These calculated values have been blurred a little, so none is exact

HfO2 (space group Pca21), interstitial Pd atom [0], polar orthorhombic / approximate r2SCAN / diffusion barrier (along [0 0 1]): 0.86 eV